{"compound": "Si29.1Y5.1O65.8 glass", "method": "ML-DFT-r2SCAN", "remark": "a learned potential made the glass", "static dielectric constant": 5.36}
{"compound": "Zr13.8Al12La8Nb2.5O63.8 glass", "method": "ML-DFT-r2SCAN", "remark": "a learned potential made the glass", "static dielectric constant": 19.3}
{"compound": "amorphous Ge51Si20Se20Te9", "method": "ML-DFT-r2SCAN", "remark": "a learned potential made the glass", "static dielectric constant": 18.3}
{"compound": "Si–Mg–P–Y–O–N glass (15.5 at.% Si, 9.8 at.% Mg, 8.6 at.% P, 6.9 at.% Y, 32.6 at.% O and 26.7 at.% N)", "method": "ML-DFT-r2SCAN", "remark": "a learned potential made the glass", "static dielectric constant": 10.2}
{"compound": "Si–Nb–O–N glass (27.6 at.% Si, 6.9 at.% Nb, 51.8 at.% O and 13.8 at.% N)", "method": "ML-DFT-r2SCAN", "remark": "a learned potential made the glass", "static dielectric constant": 6.76}
{"compound": "GaSiSe glass (atomic ratio Ga:Si:Se = 6:14:80)", "method": "ML-DFT-r2SCAN", "remark": "a learned potential made the glass", "static dielectric constant": 7.7}
{"compound": "YAsSbS glass (atomic ratio Y:As:Sb:S = 51:31:11:7)", "method": "ML-DFT-r2SCAN", "remark": "a learned potential made the glass", "static dielectric constant": 19.6}
{"compound": "Hf26.7Te6.7O66.7 glass", "method": "ML-DFT-r2SCAN", "remark": "a learned potential made the glass", "static dielectric constant": 18.3}
{"compound": "Zr–Hf–Sr–Al–O–N glass (13.4 at.% Zr, 9.5 at.% Hf, 8.7 at.% Sr, 7.9 at.% Al, 49 at.% O and 11.5 at.% N)", "method": "ML-DFT-r2SCAN", "remark": "a learned potential made the glass", "static dielectric constant": 17.4}
{"compound": "GeSbSe glass (atomic ratio Ge:Sb:Se = 20:15:65)", "method": "ML-DFT-r2SCAN", "remark": "a learned potential made the glass", "static dielectric constant": 12.3}
{"compound": "amorphous Hf35Ta35La30 oxide", "method": "ML-DFT-r2SCAN", "remark": "a learned potential made the glass", "static dielectric constant": 20.5}
{"compound": "Y38.6Hf1.2O60.2 glass", "method": "ML-DFT-r2SCAN", "remark": "a learned potential made the glass", "static dielectric constant": 18.3}